Machine-learning estimates, not calculations

C-type Y2O3, C(O)–F(i) pair by ML-estimated HSE06 (remark: shallow levels aren't counted) -> transition level above valence band (+5/+3) 2.13 eV
CuAu-I ordered InGaAs2 [P-4m2], P on Ga's site next to Si on Ga's site, an ordered alloy by ML-predicted HSE06 (remark: shallow levels aren't counted) -> transition level above valence band (+3/+2) 0.19 eV
β-Ga2O3 [C2/m], Ge(Ga)–Zn(Ga) pair by ML-HSE06 (remark: shallow levels aren't counted) -> transition level above valence band (+1/0) 0.61 eV
baddeleyite-type HfO2, B(Hf)–V(Hf) pair by ML-estimated HSE06 (remark: shallow levels aren't counted) -> transition level above valence band (0/-1) 1.29 eV
alpha-quartz SiO2, K(i)–Li(i) pair by ML-HSE06 (remark: shallow levels aren't counted) -> transition level above valence band (+2/0) 5.03 eV
Si, S(Si)–Be(i) pair by ML-predicted HSE06 (remark: shallow levels aren't counted) -> transition level above valence band (+1/0) 0.74 eV
alpha-Al2O3, Li(Al)–Ti(Al) pair by ML-HSE06 (remark: shallow levels aren't counted) -> transition level above valence band (+2/+1) 0.29 eV
sinoite (Si2N2O), P(Si)–Se(O) pair by surrogate HSE06 (remark: shallow levels aren't counted) -> transition level above valence band (-1/-3) 6.01 eV
wurtzite AlN [P63mc], S on N's site next to interstitial Li by estimated HSE06 (remark: shallow levels aren't counted) -> transition level above valence band (+2/+1) 4.53 eV
zinc-blende GaP [F-43m], K on Ga's site next to interstitial F by estimated HSE06 (remark: shallow levels aren't counted) -> transition level above valence band (+1/-1) 0.37 eV
ceria (CeO2) [Fm-3m], Sc on Ce's site next to interstitial K by ML-predicted HSE06 (remark: shallow levels aren't counted) -> transition level above valence band (+1/0) 0.77 eV
MgO, Cu(Mg)–Na(i) pair by ML-predicted HSE06 (remark: shallow levels aren't counted) -> transition level above valence band (+1/0) 3.07 eV
cubic diamond (C), Zn(C)–K(i) pair by ML-predicted HSE06 (remark: shallow levels aren't counted) -> transition level above valence band (+1/0) 1.19 eV
hexagonal La2O3 [P-3m1], interstitial Fe next to interstitial Li by estimated HSE06 (remark: shallow levels aren't counted) -> transition level above valence band (+5/+4) 0.77 eV
rhombohedral LaAlO3 [R-3c], Be(La)–C(Al) pair by ML-HSE06 (remark: shallow levels aren't counted) -> transition level above valence band (0/-2) 4.55 eV
c-BN, S(N)–Sb(B) pair by surrogate HSE06 (remark: shallow levels aren't counted) -> transition level above valence band (+1/0) 4.5 eV